Estimates for ideal, clean interfaces

According to surrogate r²SCAN+rVV10, tetragonal Ta2B(211) grown on cubic CaO(100) (remark: this method failed a lab check: work of separation) has a work of separation of 1.13 J m⁻².
According to surrogate r²SCAN+rVV10, Pm-3n Nb3Ge(100) on Pnma ZrPtGe(101) has a work of separation of 3.72 J m⁻².
According to surrogate r²SCAN+rVV10, R-3m Sb(0001) on Pm-3m NbIr3(110) has a work of separation of 3.03 J m⁻².
At the surrogate r²SCAN+rVV10 level, orthorhombic CoB(210) grown on orthorhombic PbZrO3(100) (remark: this method failed a lab check: work of separation) shows a work of separation of 1.03 J m⁻².
According to surrogate r²SCAN+rVV10, orthorhombic YGe(001) grown on tetragonal FePt(101) has a work of separation of 2.58 J m⁻².
At the surrogate r²SCAN+rVV10 level, AgMg(110) bonded to ZrO2(−111) (baddeleyite structure) (remark: this method failed a lab check: a work of adhesion's change between two substrates) shows a work of separation of 0.82 J m⁻².
At the surrogate r²SCAN+rVV10 level, tetragonal TiAl(001) grown on CsCl-type TmTl(111) shows a work of separation of 2.83 J m⁻².
At the surrogate r²SCAN+rVV10 level, loellingite FeAs2(010) grown on δ-ZnCl2(110) shows a work of separation of 0.57 J m⁻².
According to surrogate r²SCAN+rVV10, Fm-3m YP(100) on Pnma Sr2Ge(001) (remark: this method failed a lab check: work of separation) has a work of separation of 0.85 J m⁻².
According to surrogate r²SCAN+rVV10, C15 ZrW2(110) grown on rhombohedral Ti5Al2C3(0001) has a work of separation of 4.45 J m⁻².
At the surrogate r²SCAN+rVV10 level, MoSi2-type TaNi2(112) grown on cubic InAs(100) (remark: this method failed a lab check: work of separation) shows a work of separation of 3.27 J m⁻².
At the surrogate r²SCAN+rVV10 level, bcc W(110) grown on rhombohedral Pt3Te4(0001) shows a work of separation of 2.12 J m⁻².